Values estimated by a neural network for materials that may not exist (not first-principles results).

- Sr(OCN)2 in C2/c, Li on Sr's site: ML-hybrid DFT (HSE06) (remark: further charges may be stable) (0/−) acceptor level above the valence band 0.72 eV
- Ta$_{2}$Pu$_{7}$Sb$_{5}$S$_{19}$ in C2/m, No. 12: ML-r²SCAN+rVV10 plasma frequency ω$_{p}$ 0.69 eV
- K$_{16}$Na$_{16}$PbO$_{48}$Se$_{15}$ in P3, No. 143: ML-hybrid DFT (HSE06) predicted E$_{gap}$ 3.64 eV
- InAs/In0.6875Al0.125Ga0.1875As0.75Sb0.25 on InAs(001): ML-HSE06 + spin-orbit coupling (remark: this method failed a lab check) E$_{v}$(InAs) - E$_{v}$(In$_{0.6875}$Al$_{0.125}$Ga$_{0.1875}$As$_{0.75}$Sb$_{0.25}$) -0.18 eV
- CuZnTe2O8 in Cmmm: ML-hybrid DFT (HSE06) predicted E$_{gap}$ 2.23 eV
- Sn$_{2}$Cu$_{2}$Sc$_{3}$ in Immm, No. 71: ML-DFT (r2SCAN) predicted E$_{gap}$ 0.00 eV
- Ir$_{3}$Tc/a-HfSiO$_{4}$: ML-DFT (r2SCAN) (remark: a learned potential made the glass) rigid work of separation 1.12 J/m2
- PtNi$_{3}$Ca$_{2}$ in R-3m, No. 166: ML-DFT (r2SCAN) plasma frequency ω$_{p}$ 3.51 eV
- LaGa$_{0.5}$Sc$_{0.5}$O$_{3}$/La$_{0.5}$Y$_{0.5}$GaO$_{3}$ heterojunction grown on CaZrO$_{3}$(001): an ML model of a dielectric-dependent hybrid + spin-orbit coupling (remark: this method failed a lab check) E$_{v}$(LaGa$_{0.5}$Sc$_{0.5}$O$_{3}$) - E$_{v}$(La$_{0.5}$Y$_{0.5}$GaO$_{3}$) 0.06 eV
- Ti$_{3}$KN$_{4}$ in P3m1, No. 156, (01-12)-oriented surface: ML-RPBE energy of oxygen adsorption with the revised Perdew–Burke–Ernzerhof (RPBE) functional -0.55 eV
- V3Os on amorphous ZrO2 with 7 O/nm² between them: ML-DFT (r2SCAN) (remark: a learned potential made the glass) rigid work of separation 3.47 J/m2
- two-layer KF(H$_{2}$O)$_{2}$: ML-r²SCAN+rVV10 (remark: this method failed a lab check) ideal work of separation 0.563 J/m2